Task: estimate the ML-r²SCAN+rVV10 with HSE06 band edges result for a TiSi2 (001) [Fddd]/orthorhombic KO (111) Schottky contact (remark: this method failed a lab check).
Answer: n-type Schottky barrier 3.11 eV

Q: What does ML-r²SCAN+rVV10 give for Na7HgIn9Te18 (sodium mercury indium telluride) (P312)?
A: The predicted band gap is 0.93 eV.

Q: What does ML-r²SCAN+U give for the Ge_Ca–Ca_Ge double antisite in calcium orthogermanate (Fd-3m) (charge: 0)?
A: The energy cost of swapping two nearby atoms is 2.66 eV.

Task: estimate the ML-r²SCAN+rVV10 result for the (100) face of Ba2MgIn2P4 (barium magnesium indium phosphide) (C2/m) (from the bulk band edges).
Answer: VBM depth below vacuum 4.45 eV

Task: estimate the ML-r²SCAN+rVV10 with HSE06 band edges result for Al3Sc(111) on LaOCl(001) (matlockite structure).
Answer: n-type Schottky barrier 1.61 eV

Task: estimate the ML-r2SCAN meta-GGA result for K2Rb2CuGe2O7 (Amm2).
Answer: modulus of rigidity (G) 20.3 GPa

Task: estimate the ML-r2SCAN meta-GGA result for the Sc_Ge–Ge_Sc double antisite in SrSc2Ge2 (strontium scandium germanide) (P-3m1) (charge: 0).
Answer: energy cost of swapping two nearby atoms 4.36 eV

Q: What does ML-HSE06 hybrid DFT give for Li5Ge2BO8 (P1)?
A: The ε_inf is 2.74.

Task: estimate the ML-r2SCAN meta-GGA result for a-Hf0.82Li0.18O1.093N0.425 (remark: a learned potential made the glass).
Answer: low-frequency dielectric constant 21.2

Task: estimate the ML-r²SCAN+U+rVV10 result for Na3MoBr7 (sodium molybdenum bromide) (P4_12_12).
Answer: CBM effective mass 6.2 m_0

Task: estimate the ML-r2SCAN meta-GGA result for Al and O on each other's sites in PrAcAl2O6 (Fm-3m) (charge: 0).
Answer: energy cost of swapping two nearby atoms 12.75 eV

Task: estimate the ML-r2SCAN meta-GGA result for the (001) intermetallic SrPd2GaSn surface (P4/nmm).
Answer: electron work function 2.77 eV

Q: What does ML-r2SCAN meta-GGA give for a neutral Ca vacancy in Ca2NiMg3Sb4 (P-4m2) (Ca-rich)?
A: The defect formation energy is 3.06 eV.

Task: estimate the ML-r²SCAN with HSE06 band edges result for a MnB/AlGaN2 (000-1) Schottky contact (remark: this method failed a lab check).
Answer: n-type Schottky barrier 1.45 eV

Q: What does ML-r²SCAN+rVV10 give for amorphous W35Al34Sn31 oxide (remark: a learned potential made the glass)?
A: The tensile modulus is 82 GPa.

Q: What does ML-r²SCAN+rVV10 give for monolayer PtSe2 on CuZn(110)?
A: The W_ad (unrelaxed) is 0.92 J/m2.

Q: What does ML-r2SCAN meta-GGA give for amorphous 46.3GeO2–22Nb2O5–31.7WO3 (mol%) (remark: a learned potential made the glass)?
A: The low-frequency dielectric constant is 10.2.

Q: What does ML-r²SCAN+rVV10 with HSE06 band edges give for Nb (110) deposited on β-gallia-type Ga2O3 (010)?
A: The n-type Schottky barrier is 0.52 eV.

Task: estimate the ML-r²SCAN+rVV10 result for intermetallic CsBi (P2_1/c).
Answer: CBM effective mass 0.64 m_0

Q: What does ML-HSE06 + spin-orbit coupling give for Al0.625Ga0.375P/GaAs0.9375P0.0625 on In0.125Al0.875P(001) (remark: this method failed a lab check)?
A: The valence band discontinuity ΔE_v (positive if higher in Al0.625Ga0.375P) is -0.93 eV.

Q: What does ML-r2SCAN meta-GGA give for intermetallic Y2ZrNi3 (Cmmm)?
A: The plasma frequency ω_p is 4.73 eV.

Q: What does ML-r2SCAN meta-GGA give for MoSi2 on InAlP2(001)?
A: The interface energy is 1.81 J/m2.

Task: estimate the ML model of a dielectric-dependent hybrid + spin-orbit coupling result for an Y0.5Bi0.5Al0.5Lu0.5O3/La0.5Bi0.5ScO3 heterostructure, pseudomorphic on KTaO3(001) (remark: this method failed a lab check).
Answer: conduction band discontinuity ΔE_c (positive if higher in La0.5Bi0.5ScO3) -0.35 eV

Q: What does ML-r2SCAN meta-GGA give for a-Ge34Sb35Se21Te10 (remark: a learned potential made the glass)?
A: The low-frequency dielectric constant is 31.7.